# Output of a DFT surrogate for possibly hypothetical materials (not first-principles results)

ML-HSE06 gives Bi₃Sr₄F₁₇ (space group P1) an electronic permittivity of 2.65. ML-HSE06, on the structure from r2SCAN gives SnMnCa₂O₆ (space group P1) an electronic permittivity of 4.89. ML-HSE06 gives TaAsO₄ (space group I4̄) an electronic permittivity of 3.26. ML-r2SCAN predicts that neodymium orthoarsenate (NdAsO₄) (space group P2₁/c) has an electronic permittivity of 3.56. ML-HSE06 gives silinaite (NaLiSi₂O₅·2H₂O) an electronic permittivity of 2.25. ML-r2SCAN gives AlNaSi₂N₄ (space group Pc) an electronic permittivity by r2SCAN of 4.02. ML-r2SCAN and r2SCAN+rVV10 predicts that HgMg₂Br₄Cl₂ (space group P3̄m1) has an electronic permittivity of 3.51. ML-HSE06, on the structure from r2SCAN+U predicts that AgCoV4O12 (space group P-1) has an electronic permittivity of 4.61. ML-r2SCAN+rVV10 and HSE06 predicts that Lu2Br3 (space group C2/m) has an electronic permittivity of 6.00. ML-r2SCAN predicts that CsAg2VSe3S (space group P1) has an electronic permittivity by r2SCAN of 5.82. ML-r2SCAN predicts that Ti₆ZrCeS₁₆ (space group Cm) has an electronic permittivity of 11.8. ML-r2SCAN predicts that Pu₂CeLa₂N₆ (space group C2/m) has an electronic permittivity of 10.7. ML-r2SCAN+rVV10 and PBEsol+U predicts that PuK₂Cl₅ (space group Pnma) has an electronic permittivity of 3.18. ML-HSE06 predicts that Ba₃OSe₂ (space group P3̄m1) has an electronic permittivity of 4.51. ML-HSE06 gives V₂HfO₆ (space group Cmcm) an electronic permittivity of 4.27. ML-r2SCAN+U predicts that SrWO4 (space group P2/c) has an electronic permittivity of 3.70. ML-HSE06 gives Lu3GaO6 (space group P-4) an electronic permittivity of 3.71. ML-r2SCAN+rVV10 and HSE06 predicts that C14H20O4 (space group R3) has an electronic permittivity of 2.48. ML-r2SCAN predicts that Rb₄SeS (space group P4/mmm) has an electronic permittivity by r2SCAN of 3.03. ML-r2SCAN gives magnesium wolframate (MgWO₄) (space group Cmmm) an electronic permittivity by r2SCAN of 4.59. ML-r2SCAN predicts that CaRbBrCl₂ (space group P4/mbm) has an electronic permittivity by r2SCAN of 2.65. ML-r2SCAN predicts that RbNaSnO3 (space group C2/c) has an electronic permittivity of 3.02. ML-r2SCAN and r2SCAN+rVV10 gives ZnBr2 (space group P42/nmc) an electronic permittivity of 3.61. ML-HSE06, on the structure from r2SCANh predicts that Sr3Sn2Hg3O8 (space group Pa-3) has an electronic permittivity in HSE06 of 4.27.